Estimated by a model fitted to DFT

{"formula": "Fd-3m ZnGa2O4(110) on P4/nmm CaHBr(001)", "xc": "surrogate r2SCAN+rVV10", "ideal work of separation (W_sep) [J/m²]": 0.3}
{"formula": "Rb2PtCl6 (100) (Fm-3m) covered by LaTe (100) (Fm-3m)", "xc": "surrogate r2SCAN+rVV10", "remark": "this method failed a lab check: work of separation", "ideal work of separation (W_sep) [J/m²]": 0.3}